| Crystal | Symmetry | Case | Method | E$_{surf}$ [J m⁻²] |
|---|---|---|---|---|
| RhZn6 | Cmmm | (021) surface | ML-r2SCAN+rVV10 | 1.36 |
| Cd2GaAg12Sn | I-4m2 | (001) surface | ML-r2SCAN | 0.83 |
| Ta$_{9}$Nb$_{12}$Ga$_{2}$PtAu$_{4}$ | No. 6 | (201) slab | ML-r2SCAN | 2.37 |
| NaYMo$_{2}$O$_{8}$ | No. 15 | (001) slab | ML-r2SCAN | 0.63 |